Furthermore, H2Pd exhibits an ML-estimated formation enthalpy of -0.03 eV/at..

Furthermore, BaH6SO7 exhibits an ML-estimated formation enthalpy of -1.61 eV/at..

Furthermore, Rb2PtCl4 exhibits an ML-estimated formation enthalpy of -1.53 eV/at..

Furthermore, ordered Rb1.5K0.5MoO4 exhibits an ML-estimated formation enthalpy of -2.26 eV/at..